Estimated by a model fitted to DFT

2H-aluminium nitride, Cd–vacancy defect pair (Cd_Al–v_N) by ML-DFT-HSE06 (remark: shallow levels aren't counted) -> ε(2+/+) − Ev 1.25 eV
hexagonal boron nitride, Cl–Re defect pair (Cl_N–Re_B) by ML-estimated DFT-HSE06 -> Eb ((Cl_N-Re_B)^•• from Cl_N^•• + Re_B^×, isolated defects minus complex) 1.39 eV
rhombohedral lithium metatantalate (#161), vacancy-mediated S diffusion on the O sublattice, charge state 0 by ML-DFT-r2SCAN -> migration barrier 3.44 eV
beta-trisilicon tetranitride, vacancy–Be defect pair (v_Si–Be_i) by surrogate DFT-HSE06 -> Eb ((v_Si-Be_i)′′′′ from v_Si′′′′ + Be_i^×, isolated defects minus complex) 2.48 eV
hexagonal gallium mononitride, Ge–Mn defect pair (Ge_Ga–Mn_Ga) by ML-predicted DFT-HSE06 (remark: shallow levels aren't counted) -> ε(2+/+) − Ev 0.41 eV
C-type yttrium sesquioxide, In–Cl defect pair (In_Y–Cl_i) by ML-predicted DFT-HSE06 -> Eb (neutral defects, isolated defects minus complex) 0.36 eV
cassiterite (tin(IV) oxide), Ag–Cr defect pair (Ag_Sn–Cr_i) by ML-DFT-HSE06 -> Eb ((Ag_Sn-Cr_i)^• from Ag_Sn′′ + Cr_i^•••, isolated defects minus complex) 3.85 eV
alpha-quartz GeO2 (P3121), Zn on Ge's site next to interstitial C by ML-estimated DFT-HSE06 (remark: shallow levels aren't counted) -> ε(+/0) − Ev 1.71 eV
rock salt titanium(IV) carbide (#225), vacancy-mediated Ta diffusion on the C sublattice by estimated DFT-r2SCAN -> migration barrier 5 eV
ZrSiO4 (I41/amd), Sn migration by the interstitial mechanism, zircon-type, charge 0 by ML-predicted DFT-HSE06 -> migration barrier 0.4 eV
4H-SiC (P63mc), Mg on C's site next to S on C's site by estimated DFT-HSE06 -> Eb (neutral defects, isolated defects minus complex) 3.89 eV
zinc-blende InP (F-43m), Se on P's site next to interstitial Mn by ML-DFT-HSE06 -> Eb ((Se_P-Mn_i)^••• from Se_P^• + Mn_i^••, isolated defects minus complex) -0.79 eV
fcc iridium (#225), vacancy-mediated Ga diffusion on the Ir sublattice by surrogate DFT-r2SCAN -> migration barrier 2.38 eV
hafnium(IV) oxide (HfO2) (#29), Ca–Y defect pair (Ca_Hf–Y_Hf) by ML-DFT-HSE06 (remark: shallow levels aren't counted) -> ε(+/0) − Ev 0.6 eV
zinc blende Si0.5Ge0.5, F–N defect pair (F_Si–N_i), ordered alloy by estimated DFT-HSE06 -> Eb ((F_Si-N_i)′ from F_Si^× + N_i′, isolated defects minus complex) 1.7 eV
ZnTe (F-43m), H migration by the interstitial mechanism, zinc-blende, charge -1 by ML-DFT-HSE06 -> migration barrier 0.87 eV
indium gallium zinc oxide (InGaZnO4) (#10), pair made of Si incorporated on the Ga sublattice and interstitial vanadium, ordered alloy by ML-DFT-HSE06 -> Eb ((Si_Ga-vanadium_i)^• from Si_Ga^• + vanadium_i^×, isolated defects minus complex) 0.22 eV
ordered Hf0.5Zr0.5O2 (#7), Ag–H defect pair (Ag_Hf–H_i), ordered alloy by ML-estimated DFT-HSE06 (remark: shallow levels aren't counted) -> ε(2-/4-) − Ev 4.52 eV
alpha-quartz SiO2 (P3221), Be on Si's site next to interstitial Li by estimated DFT-HSE06 -> Eb ((Be_Si-Li_i)′ from Be_Si′′ + Li_i^•, isolated defects minus complex) 3.12 eV
W (Im-3m), H migration by the vacancy mechanism, bcc, on W's site, paired with a vacancy of W by estimated DFT-r2SCAN -> migration barrier 1.29 eV
tetragonal strontium titanium trioxide (#140), Ag–Ta defect pair (Ag_Ti–Ta_Sr) by surrogate DFT-HSE06 -> Eb ((Ag_Ti-Ta_Sr)′′ from Ag_Ti′′′ + Ta_Sr^•, isolated defects minus complex) 0.33 eV
corundum (aluminum(III) oxide), Sn–N defect pair (Sn_Al–N_i) by surrogate DFT-HSE06 -> Eb ((Sn_Al-N_i)′′ from Sn_Al′ + N_i′, isolated defects minus complex) 0.1 eV
fluorite ceric oxide, Zn–C defect pair (Zn_Ce–C_i) by ML-predicted DFT-HSE06 (remark: shallow levels aren't counted) -> ε(2+/0) − Ev 2.57 eV
CuAu-I ordered In0.5Ga0.5As, B–C defect pair (B_In–C_As), ordered alloy by surrogate DFT-HSE06 -> Eb ((B_In-C_As)′ from B_In^× + C_As′, isolated defects minus complex) -0.46 eV